ML-DFT (r2SCAN) predicts that the (001) facet of Ca₃B₂N₄ (P2₁/c, No. 14) (from the bulk band edges) has an E_vac − E_VBM of 4.30 eV. ML-r²SCAN with hybrid band edges gives a-N₀.₇Sc₀.₃O₂.₂ on a GaN substrate (remark: a learned potential made the glass; this method failed a lab check) an electron barrier height of 2.42 eV. ML-DFT (r2SCAN) gives the (100) facet of Ca₃Si₄Te (Pnma, No. 62) an E_vac − E_VBM of 3.78 eV. ML-DFT (PBEsol) predicts that Mo₃Ge₂ (I4/mmm, No. 139) has a room-temperature resistivity of 28.9 micro-ohm cm. ML-r²SCAN with HSE06's shift gives melt-quenched amorphous Sb₅₀Ge₃₂Se₁₈ (remark: a learned potential made the glass; this method failed a lab check) a predicted Tauc gap of 0.27 eV. ML-r²SCAN with HSE06's shift gives melt-quenched amorphous Ta₂O₅-HfO₂-Nb₂O₅ (40 mol% HfO₂ and 1.6 mol% Nb₂O₅, balance Ta₂O₅) (remark: a learned potential made the glass; this method failed a lab check) a predicted Tauc gap of 4.69 eV. ML-r²SCAN+rVV10 predicts that Ca₂Ra₂Sb₂O (P6₃/mmc, No. 194) has a hole effective mass of 0.43 m_0. ML-r²SCAN+rVV10 with HSE06 band edges gives a tetragonal Nb₅Se₄(110)/rhombohedral Sb₂Te₃(0001) Schottky contact (remark: this method failed a lab check) an n-type Schottky barrier of -0.30 eV. ML-DFT (r2SCAN) gives MnAg₃F₇ (P4/mbm, No. 127) an electron band mass of 3.6 m_0. ML-r²SCAN+rVV10 gives melt-quenched amorphous Ta₂O₅-Ga₂O₃-GeO₂-ZrO₂ (26.9 mol% GeO₂, 14.3 mol% Ga₂O₃ and 5 mol% ZrO₂, balance Ta₂O₅) (remark: a learned potential made the glass) a formation energy of -2.71 eV/atom. ML-DFT (r2SCAN) gives ordered Hf₂.₅Zr₂.₅Ga₃ (P31m, No. 157) a modulus of rigidity of 73 GPa. ML-DFT (r2SCAN) gives Ca2LiNi7 (P-1) a predicted energy gap of 0.00 eV.